Approximate values from a learned model for materials that may not exist (not calculations):

* LaInGaTe (space group Amm2, orthorhombic): ML-r2SCAN elastic stiffness C33 86 GPa
* SrNiTiS₃ (space group P2₁/m, monoclinic): ML-r2SCAN elastic stiffness C33 124 GPa
* C₄H₄CrFN₂S (space group P1̄, triclinic): ML-r2SCAN+rVV10 elastic stiffness C33 33 GPa
* PdPt6Sn (space group P4/mmm): ML-r2SCAN elastic stiffness C33 288 GPa
* ordered MnAg₂Se₀.₇₅S₂.₂₅ (space group C2/c, monoclinic): ML-r2SCAN elastic stiffness C33 66 GPa
* TbV₄Mn₅ (space group P4/mmm, tetragonal): ML-r2SCAN elastic stiffness C33 157 GPa
* Sc2Fe4Al3C3 (space group C2/c): ML-r2SCAN elastic stiffness C33 277 GPa
* ScCrTe₂As₂Se₆ (space group Pmn2₁, orthorhombic): ML-r2SCAN+rVV10 elastic stiffness C33 37 GPa
* ScRhCdAl₄ (space group P4/mmm, tetragonal): ML-r2SCAN elastic stiffness C33 175 GPa
* Ti₂AgGe (space group P4/mmm, tetragonal): ML-r2SCAN elastic stiffness C33 189 GPa
* ScRhAl (space group P6₃/mmc, hexagonal): ML-r2SCAN elastic stiffness C33 159 GPa
* La6CoPdPt2 (space group R3): ML-r2SCAN elastic stiffness C33 60 GPa
* Zr₃SnO₈ (space group Fmm2, orthorhombic): ML-r2SCAN+rVV10 elastic stiffness C33 288 GPa
* Sr₃Al₅Zn₂Pd₄ (space group Pnma, orthorhombic): ML-r2SCAN elastic stiffness C33 106 GPa
* TaIrNi₆ (space group I4/mmm, tetragonal): ML-r2SCAN elastic stiffness C33 336 GPa
* ordered YSi₁.₅Sn₀.₅ (space group Pmm2, orthorhombic): ML-r2SCAN elastic stiffness C33 125 GPa
* LaAu₂Zn₄ (space group P4₂/mnm, tetragonal): ML-r2SCAN elastic stiffness C33 141 GPa
* ZnSiAsP (space group Cc, monoclinic): ML-r2SCAN elastic stiffness C33 138 GPa
* TiMg₂Ga (space group P4/mmm, tetragonal): ML-r2SCAN elastic stiffness C33 123 GPa
* PdPtF₅ (space group C2/c, monoclinic): ML-r2SCAN+U elastic stiffness C33 86 GPa
* Y₂EuGa₃Al₄ (space group P4̄m2, tetragonal): ML-r2SCAN elastic stiffness C33 130 GPa
* Ti₃NbAl₂ (space group P3̄m1, trigonal): ML-r2SCAN elastic stiffness C33 248 GPa
* W3GaAl3Ir2 (space group C2): ML-r2SCAN elastic stiffness C33 397 GPa
* SiH₃Br (space group Cmc2₁, orthorhombic): ML-r2SCAN+rVV10 elastic stiffness C33 17 GPa
* MoNiCo₂ (space group P4/mmm, tetragonal): ML-r2SCAN elastic stiffness C33 355 GPa
* SrRhAl4Sn2 (space group P4/mmm): ML-r2SCAN elastic stiffness C33 123 GPa
* Zr₃In₂Al₄ (space group Amm2, orthorhombic): ML-r2SCAN elastic stiffness C33 196 GPa
* SrAuFeZn (space group R3m, rhombohedral): ML-r2SCAN elastic stiffness C33 83 GPa
* La12Al3As4Ir (space group R3): ML-r2SCAN elastic stiffness C33 77 GPa
* CdCo₄O₈ (space group C2/m, monoclinic): ML-r2SCAN+U elastic stiffness C33 140 GPa
* Gd₃Cr₂CoHg₉Rh (space group P4/mmm, tetragonal): ML-r2SCAN elastic stiffness C33 107 GPa
* Nb₆RhAs₂ (space group P6̄2m, hexagonal): ML-r2SCAN elastic stiffness C33 272 GPa